Surrogate-model predictions

The C(Si)–S(N) pair in beta-Si3N4 (space group P6_3/m, no. 176) was studied in ML-estimated DFT-HSE06 (remark: shallow levels aren't counted), where its (+/0) charge transition level above the VBM equals 3.13 eV.

Within estimated DFT-HSE06, the F(O)–La(Hf) pair in polar orthorhombic HfO2 (space group Pca2_1, no. 29) is found to have a complex binding energy for neutral defects (isolated defects minus complex) of 5.33 eV.

A vacancy of N next to interstitial Fe in BN (space group F-43m) was studied in estimated DFT-HSE06, where its complex binding energy for Fermi energy at the conduction band edge (isolated defects minus complex) equals 3.89 eV.

The As(Si)–Cd(Si) pair in α-quartz SiO2 was studied in surrogate DFT-HSE06 (remark: shallow levels aren't counted), where its (-/3-) charge transition level below the CBM equals 1.55 eV.

The Ti(Y)–Zn(Y) pair in C-type Y2O3 was studied in ML-estimated DFT-HSE06 (remark: shallow levels aren't counted), where its (0/-) charge transition level above the VBM equals 4.09 eV.

Diffusion of Zr-site Al via Zr vacancies in monoclinic ZrO2 (space group P2_1/c, no. 14) (-5 charge state) was studied in surrogate DFT-r2SCAN, where its migration barrier equals 2.21 eV.

Within ML-predicted DFT-HSE06, the Au(Si)–P(Si) pair in 4H-SiC (space group P6_3mc, no. 186) is found to have a complex binding energy for neutral defects (isolated defects minus complex) of 2.94 eV.

The Re(Zn)–Cu(i) pair in ZnO was studied in ML-estimated DFT-HSE06 (remark: shallow levels aren't counted), where its (2+/+) charge transition level above the VBM equals 2.33 eV.

Mn diffusing interstitially in orthorhombic Si2N2O (space group Cmc2_1, no. 36) (+2 charge state) was studied in surrogate DFT-HSE06, where its migration barrier equals 0.41 eV.

The Sc(Ga)–C(i) pair in GaAs was studied in estimated DFT-HSE06 (remark: shallow levels aren't counted), where its (+/0) charge transition level above the VBM equals 0.24 eV.

Within ML-estimated DFT-HSE06, N on O's site next to Nb on Be's site in wurtzite BeO (space group P63mc) (remark: shallow levels aren't counted) is found to have a (2-/3-) charge transition level above the VBM of 9.5 eV.

Within ML-predicted DFT-HSE06, the As(Ga)–Cd(Ga) pair in GaN is found to have a complex binding energy for Fermi energy at the valence band edge (isolated defects minus complex) of 0.63 eV.

Within estimated DFT-r2SCAN, diffusion of C-site Cr via C vacancies in diamond-cubic C (space group Fd-3m, no. 227) (+1 charge state) is found to have a migration barrier of 8.5 eV.

Within ML-DFT-r2SCAN, Pd diffusing interstitially in tetragonal SnO (space group P4/nmm, no. 129) (+3 charge state) is found to have a migration barrier of 0.86 eV.

Ti diffusing interstitially in zincblende ZnS (space group F-43m, no. 216) (+1 charge state) was studied in ML-DFT-r2SCAN, where its migration barrier equals 1.3 eV.

Within ML-predicted DFT-HSE06, the Sn(Ga)–Li(i) pair in monoclinic Ga2O3 is found to have a complex binding energy for Fermi level at the host's own trapped hole's level (isolated defects minus complex) of -0.39 eV.

Within surrogate DFT-HSE06, the F(O)–Nb(Ga) pair in InGaZnO4 (space group P2/m, no. 10) (atomically ordered alloy) is found to have a complex binding energy for (F(O)-Nb(Ga))^••• formed from F(O)^• + Nb(Ga)^•• (isolated defects minus complex) of -0.73 eV.

Within estimated DFT-HSE06, the Fe(Ti)–Zn(Sr) pair in tetragonal SrTiO3 (remark: shallow levels aren't counted) is found to have a (-/2-) charge transition level above the VBM of 3.08 eV.

Within ML-estimated DFT-HSE06, the Hf(Si)–Na(i) pair in zircon-type ZrSiO4 is found to have a complex binding energy for (Hf(Si)-Na(i))^• formed from Hf(Si)^× + Na(i)^• (isolated defects minus complex) of 0.17 eV.

Within surrogate DFT-r2SCAN, Si diffusing interstitially in GaP (+4 charge state) is found to have a migration barrier of 2 eV.

Within ML-estimated DFT-HSE06, the Ga(Al)–Li(Al) pair in α-Al2O3 (remark: shallow levels aren't counted) is found to have a (0/-) charge transition level above the VBM of 1.19 eV.

The P(Ge)–Co(i) pair in argutite (GeO2) was studied in estimated DFT-HSE06 (remark: shallow levels aren't counted), where its (+/0) charge transition level above the VBM equals 3.02 eV.

Within ML-estimated DFT-r2SCAN, Sr diffusing interstitially in ordered zincblende In0.5Ga0.5As (space group P-4m2, no. 115) (+2 charge state) is found to have a migration barrier of 1.27 eV.

The In(Al)–Y(Al) pair in AlN was studied in surrogate DFT-HSE06, where its complex binding energy for (In(Al)-Y(Al))^× formed from In(Al)^× + Y(Al)^× (isolated defects minus complex) equals -0.09 eV.